Machine-learning estimates, not calculations

With estimated r²SCAN+rVV10, we obtain for a Rh(001) coating on LiF(001) (remark: this method failed a lab check: a work of adhesion's change between two substrates) a work of separation of 0.48 J/m².
Calculations on AuZn(111) on top of CuAlS2(110) with estimated r²SCAN+rVV10 (remark: this method failed a lab check: work of separation) yield a work of separation of 1.08 J/m².
With estimated r²SCAN+rVV10, we obtain for PtSi(011) on top of AgBr(111) (remark: this method failed a lab check: work of separation) a work of separation of 0.99 J/m².
Calculations on Zr5Ge3(10-10) on top of AgGaSe2(110) with estimated r²SCAN+rVV10 (remark: this method failed a lab check: work of separation) yield a work of separation of 2.54 J/m².